Predictions of a model fitted to DFT for possibly hypothetical materials (not calculations):

Calculations on dilute O at a substitutional site (O$_\text{C}$) in carbon in P6$_3$/mmc with ML-r2SCAN+rVV10 yield an enthalpy of dissolution of the solute from its elemental form of 3.2 eV.
Calculations on Cmcm Pd3Te2(010) on R-3c IrF3(10-11) with ML-r2SCAN+rVV10 (remark: this method failed a lab check) yield an interfacial work of separation of 1.6 J m-2.